Estimates, from a fitted model

For each compound: ML-estimated atomic volume [Å³]; ML-estimated Debye temperature θ_D [K]; ML-estimated Young's modulus [gigapascals]; ML-estimated thermal conductivity κ [W/(m K)]
Na$_{2}$RuSe$_{3}$Cl$_{2}$O$_{4}$ (#14): 18.83, 220, 35, 1.5
Ce$_{7}$ScO$_{12}$: 15.76, 380, 150, 2.9
NaTiF$_{3}$: 12.49, 420, 75, 2.6
Zr$_{5}$AgPb$_{3}$: 22.3, 240, 140, 7.3
Ca$_{4}$MnAl$_{4}$H$_{6}$C$_{2}$O$_{18}$: 10.05, 550, 110, 2.3
Tm3InS6 (Pnnm): 22.6, 270, 80, 1.6
Sc2Ti2C3: 12.68, 690, 270, 24
Ba$_{0.5}$Ca$_{0.5}$Ce$_{0.6}$Y$_{0.3}$In$_{0.1}$O$_{2.8}$ (#62): 15.52, 400, 140, 2.1
AsC$_{2}$H$_{8}$N$_{4}$O$_{4}$F: 9.44, 320, 24, 1.2
EuOs (#221): 22.8, 180, 90, 12
K2IrC4Br2Sb4: 26.4, 170, 27, 1.7
K$_{2}$MnSb$_{6}$C$_{6}$Co: 23.9, 200, 36, 2.5
CdRhS$_{3}$: 18.77, 280, 90, 2.8
Al$_{0.9}$Ga$_{0.1}$: 16.87, 410, 80, 120
ScCa$_{2}$GaO$_{5}$: 13.07, 540, 160, 3.9